Zr16Zn8Se3O (space group Pbam); ML-HSE06; estimated E_gap: 0.00 eV
K₄Th₂Ge₃Se₉ (space group P4/nnc, #126); ML-HSE06; estimated E_gap: 1.69 eV
CaHfN₂ (space group R3̄m, #166); ML-HSE06; estimated E_gap: 1.39 eV
Na₂Hf₂O₅ (space group Fddd, #70); ML-HSE06; estimated E_gap: 5.67 eV
Ba4CaMgAl2Au2N8 (space group P-1); ML-DD-r²SCANH with spin-orbit coupling; estimated E_gap: 2.09 eV
Ca3Hf2O7 (space group Ccce); an ML model of an optimally tuned hybrid with spin-orbit coupling; estimated E_gap: 6.74 eV
ordered Rb₁.₅Na₀.₅BeCl₄ (space group P3̄m1, #164); ML-GW (G0W0@r²SCAN); estimated E_gap: 8.84 eV
Co2NbMoS6 (space group P3m1); ML-HSE06; estimated E_gap: 0.06 eV
PdPtSn₄ (space group P2₁/c, #14); ML-HSE06; estimated E_gap: 0.00 eV
PtTlGeSe3 (space group Cc); ML-GW (G0W0@HSE06); estimated E_gap: 1.27 eV
Ag₃NbTe₄ (space group P4̄3m, #215); ML-HSE06; estimated E_gap: 1.65 eV
SrCa7Mn8O23 (space group Pm); ML-HSE06; estimated E_gap: 0.00 eV
C30H34O2 (space group P-1); ML-HSE06; estimated E_gap: 3.59 eV
C26H30O10 (space group P-1); ML-G0W0 with spin-orbit coupling; estimated E_gap: 5.10 eV
Y₃Mg₁₂ScAs₁₂ (space group P1̄, #2); ML-HSE06; estimated E_gap: 1.28 eV
BaSr₂Al₂ (space group Cmc2₁, #36); ML-HSE06 with spin-orbit coupling; estimated E_gap: 0.00 eV